These calculated values have been blurred a little, so none is exact.

Next is the Ni<sub>3</sub>Nb/a-HfSiO<sub>4</sub> interface (remark: a learned potential made the glass; doubtful), where approximate r²SCAN with HSE06 band edges puts the hole barrier at 4.0 eV.
System: In replacing Ge or Si at the interface between Ge and the Si(110) substrate (1.59×10¹⁴ per cm²); functional: approximate DFT-r2SCAN; segregation energy (from the interior of Ge): about 0.0 eV.
The value we adopt for the approximate DFT-HSE06 transition level above valence band (+1/0) of the indium–tantalum complex (In<sub>Hf</sub>–Ta<sub>Hf</sub>) in baddeleyite-type HfO<sub>2</sub> is 0.49 eV.
The predicted transition level above valence band (0/-2) for the germanium–hydrogen complex (Ge<sub>Y</sub>–H<sub>i</sub>) in C-type Y<sub>2</sub>O<sub>3</sub>, using approximate PBE0, is 4.63 eV.
This section concerns As for Si in plane 4 (site 1, with 4 Si as neighbours) at a contact of amorphous Ti0.33Si0.67 on Si, sample 3, whose shift of the electron barrier in approximate HSE06 + SOC is about -1.07 eV.
The predicted hole barrier for monolayer PtTe2 on TiTe2 (remark: this method failed a lab check: a barrier's change between two contacts, against spectra), using approximate r²SCAN+rVV10 with HSE06 band edges, is 0.3 eV.
For Pt in the Ni matrix (T = 550 K), the segregation energy at the deepest site at the approximate DFT-r2SCAN level of theory is -0.47 eV.
The approximate DFT-r2SCAN result for the migration barrier (along [0 1 0]) of V<sub>O</sub>-mediated N<sub>O</sub> diffusion in monoclinic HfO<sub>2</sub> (singly negative) is 3.5 eV.
